Estimates for ideal, clean interfaces

Within estimated r2SCAN+rVV10, P4/nmm AcOCl(001) on P42/mnm CoF2(100) is found to have an ideal work of separation (W_sep) of 0.87 J m⁻².
Within estimated r2SCAN+rVV10, a TiO₂(100) [P4₂/mnm]/NdS₂(100) junction is found to have an ideal work of separation (W_sep) of 0.66 J m⁻².
a Hf₂S(101̄2)/LaTe(100) junction was studied in estimated r2SCAN+rVV10, where its ideal work of separation (W_sep) equals 1.6 J m⁻².
a Nb₅Se₄(110)/tetragonal YSi₂(001) junction was studied in estimated r2SCAN+rVV10, where its ideal work of separation (W_sep) equals 1.09 J m⁻².